Machine-learning estimates, not calculations

surrogate HSE06 run on α-quartz GeO2 (space group P3121), P at a Ge site beside a Li_Ge substitution finished: binding energy for Li_Ge(-3) + P_Ge(+1) → Li_Ge–P_Ge(-2) = 2.32 eV
estimated HSE06 run on alpha-quartz SiO2 (space group P3221), Te_O-O_i pair finished: defect-pair binding energy for Te_O(+1) + O_i(+1) → Te_O–O_i(+2) = 3.28 eV
ML-estimated HSE06 run on β-Ga2O3, B_Ga-Fe_Ga complex finished: binding energy (attraction positive) for B_Ga(+1) + Fe_Ga(+1) → B_Ga–Fe_Ga(+2) = -0.01 eV
ML-estimated HSE06 run on α-Al2O3 (space group R-3c), Na on Al's site next to interstitial Cu finished: energy released by the reaction Na_Al(-2) + Cu_i(+2) → Na_Al–Cu_i(0) = 2.17 eV
surrogate HSE06 run on Hf0.5Zr0.5O2 in hafnia's polar orthorhombic form, with Hf and Zr in alternate (001) planes, Al_Hf-As_Hf pair finished: pair binding energy at total charge +1 = 0.42 eV
surrogate HSE06 run on m-HfO2, Al_Hf-V_Hf complex finished: fixed-charge binding energy for Al_Hf(-1) + v_Hf(0) → Al_Hf–v_Hf(-1) = 0.77 eV
ML-predicted HSE06 run on anatase (TiO2), substitutional Nb on the Ti sublattice next to a Zn_Ti substitution finished: binding energy for Nb_Ti(+1) + Zn_Ti(+1) → Nb_Ti–Zn_Ti(+2) = 0.09 eV
ML-HSE06 run on ZB GaAs, N_As-Sc_Ga complex finished: binding energy when E_F lies at the conduction band's bottom = 0.54 eV
estimated HSE06 run on wurtzite GaN (space group P63mc), Te on N's site next to interstitial H finished: binding energy, neutral complex from neutral partners = 1.75 eV
ML-predicted HSE06 run on wurtzite ZnO (space group P63mc), P on O's site next to interstitial N finished: binding energy with pair and constituents neutral = 1.36 eV
surrogate HSE06 run on bulk hexagonal BN, interstitial Be paired with an extra, interstitial Cu atom finished: binding energy (positive if they attract) (between neutral defects) = 1.23 eV
surrogate HSE06 run on monoclinic ZrO2, N_O substitution next to substitutional W on the Zr sublattice finished: pair binding energy at total charge -2 = -0.08 eV